{"compound": "Hf2Zr2PtAu", "space_group": "Cmmm", "method": "ML-DFT (r2SCAN)", "Young's modulus (Y) [GPa]": 158}
{"compound": "YTi5SbO11", "space_group": "Immm", "method": "ML-DFT (r2SCAN)", "atomic volume [Å^3/atom]": 12.2}